These calculated values have been blurred a little, so none is exact

{"compound": "cubic diamond (carbon)", "system": "(Si_C + V_C) complex", "method": "approximate DFT-HSE06", "association energy (isolated defects minus complex) for neutral pair from neutral constituents [eV]": 5.05}
{"compound": "α-aluminum oxide", "system": "(Hf_Al + Y_Al) complex", "method": "approximate DFT-HSE06", "remark": "some electrons of Hf_Al–Y_Al(-2) may be the host's own", "(−/2−) thermodynamic transition level below the conduction band edge [eV]": 0.79}
{"compound": "o-hafnia", "space_group": "Pca2₁", "system": "(Mg_Hf + Zr_Hf) complex", "method": "approximate DFT-HSE06", "association energy (isolated defects minus complex) for (Mg_Hf-Zr_Hf)²⁻ formed from Mg_Hf²⁻ + Zr_Hf⁰ [eV]": 0.12}
{"compound": "alpha-quartz silica", "space_group": "P3₂21", "system": "(Zr_Si + Zr_Si) complex", "method": "approximate DFT-HSE06", "association energy (isolated defects minus complex) for (Zr_Si-Zr_Si)⁻ formed from Zr_Si⁻ + Zr_Si⁰ [eV]": 0.02}